Machine-learning estimates, not calculations

Tl(0001) (P63/mmc) grown on MoGe2(001) (Pnma) / ML-predicted r2SCAN+rVV10 / ideal work of separation (W_sep): 1.81 J m-2
Pr2O2S(0001) (P-3m1) grown on Ga2O3(100) (C2/m) / ML-predicted r2SCAN+rVV10 / ideal work of separation (W_sep): 0.87 J m-2
Cd(0001)/Co-terminated CoSi(111) interface / ML-predicted r2SCAN+rVV10 (remark: this method has passed no lab check, and failed one on pairs that react) / separation work: 1.66 J m-2
CuZn(110)/Mo-terminated Mo3Si(110) interface / ML-predicted r2SCAN+rVV10 (remark: this method has passed no lab check, and failed one on pairs that react) / separation work: 4.1 J m-2
ScTe(10-10) (P63/mmc) grown on CoAl(111) (Pm-3m) / ML-predicted r2SCAN+rVV10 / ideal work of separation (W_sep): 2.16 J m-2
MnPd(110) (P4/mmm) grown on Cu(100) (Fm-3m) / ML-predicted r2SCAN+rVV10 / ideal work of separation (W_sep): 3.02 J m-2
Cu(111) on W2B(101) (CuAl2 structure) / ML-predicted r2SCAN+rVV10 (remark: this method has passed no lab check, and failed one on pairs that react) / separation work: 3.93 J m-2
SiO2(001) (P41212) grown on CdS(11-20) (P63mc) / ML-predicted r2SCAN+rVV10 / ideal work of separation (W_sep): 1.53 J m-2
HoTe(100) (Fm-3m) grown on Cu15Si4(100) (I-43d) / ML-predicted r2SCAN+rVV10 / ideal work of separation (W_sep): 1.76 J m-2
Sc(0001)/Si-terminated W5Si3(110) interface / ML-predicted r2SCAN+rVV10 (remark: this method has passed no lab check, and failed one on pairs that react) / separation work: 3.55 J m-2
NbSi2(0001) (P6222) grown on Au(110) (Fm-3m) / ML-predicted r2SCAN+rVV10 / ideal work of separation (W_sep): 2.79 J m-2
Ti2N(110) (P42/mnm) grown on ZrRu(111) (Pm-3m) / ML-predicted r2SCAN+rVV10 / ideal work of separation (W_sep): 4.53 J m-2